These calculated values have been blurred a little, so none is exact

{"compound": "4H-SiC", "space_group": "P63mc", "system": "Al atom occupying a Si site next to B replacing a C atom", "method": "approximate HSE06", "thermodynamic charge transition level (-1/-2) from the valence band [eV]": 2.31}
{"compound": "monoclinic HfO2", "system": "W-on-Hf substitution as a nearest neighbour of the La_Hf substitutional defect", "method": "approximate HSE06", "remark": "some electrons of La_Hf–W_Hf(-4) may be the host's own", "transition level above valence band (-2/-4) [eV]": 5.53}